A fitted model's guesses for materials that may not exist (not first-principles results).

The Sm_Ba defect in BaZn2O3 (Immm, #71) was studied in ML-HSE06 (remark: further charges may be stable; 4f levels left out), where its transition level above valence band (+1/0) equals 3.16 eV.
The Br_S defect in cadmium(II) sulfide (F-43m, #216) was studied in ML-r2SCAN with HSE06 band edges (remark: further charges may be stable), where its transition level above valence band (+1/0) equals 2.10 eV.
The O_In defect in ScInS2 (R-3m, #166) was studied in ML-r2SCAN with HSE06 band edges (remark: further charges may be stable), where its transition level above valence band (+1/0) equals 0.01 eV.
Within ML-r2SCAN+rVV10 with HSE06 band edges, the S_As defect in Ca4SbAsO (I4mm, #107) (remark: further charges may be stable) is found to have a transition level above valence band (+1/0) of 1.73 eV.
Within ML-HSE06, F on S's site in BaPdS2 (Cmcm) (remark: further charges may be stable) is found to have a transition level above valence band (+1/0) of 0.81 eV.
The V_Cu defect in copper(II) oxide (I4/mmm, #139) was studied in ML-HSE06 (remark: further charges may be stable), where its transition level above valence band (+1/0) equals 0.21 eV.
The S_F defect in sodium holmium fluoride (I41/a, #88) was studied in ML-HSE06 (remark: further charges may be stable; 4f levels left out), where its transition level above valence band (+1/0) equals 3.91 eV.
Within ML-r2SCAN with HSE06 band edges, the Mg_Ga defect in gallium(III) arsenide (F-43m, #216) (remark: further charges may be stable) is found to have a transition level above valence band (+1/0) of 0.01 eV.
Within ML-HSE06, the As_i defect in NaSrAs (P-62m, #189) (remark: further charges may be stable) is found to have a transition level above valence band (+1/0) of 0.51 eV.
Within ML-HSE06, the V_N defect in ordered Sr2Zr1.5Ti0.5PN3 (P4/nmm, #129) (remark: further charges may be stable) is found to have a transition level above valence band (+1/0) of 1.04 eV.
F on O's site in Li2O2 (P63/mmc) was studied in ML-r2SCAN with HSE06 band edges (remark: further charges may be stable), where its transition level above valence band (+1/0) equals 0.73 eV.
The Mo_La defect in La2Mo4O15 (C2/c, #15) was studied in ML-HSE06 (remark: further charges may be stable), where its transition level above valence band (+1/0) equals 3.15 eV.
Within ML-HSE06, the At_Se defect in Cu2TiSe3 (C2/m, #12) (remark: further charges may be stable) is found to have a transition level above valence band (+1/0) of 0.66 eV.
The Cl_Se defect in ordered Sb2Se0.75S2.25 (Ima2, #46) was studied in ML-r2SCAN+rVV10 with HSE06 band edges (remark: further charges may be stable), where its transition level above valence band (+1/0) equals 1.44 eV.
The V_N defect in ordered In0.25Al0.75N (Cm, #8) was studied in ML-DD-RSH-CAM (remark: further charges may be stable), where its transition level above valence band (+1/0) equals 3.86 eV.
Within ML-HSE06, Sn vacancy in Li2SnSe2S (Cmc21) (remark: further charges may be stable) is found to have a transition level above valence band (+1/0) of 0.83 eV.